Q: What does ML-HSE06 give for Ga₅P₃Te₃ (Cm, #8)?
A: The ε∞ is 9.8.

Q: What does ML-r2SCAN+U and HSE06 give for Zn2Mo3O10 (C2/m)?
A: The ε∞ is 4.94.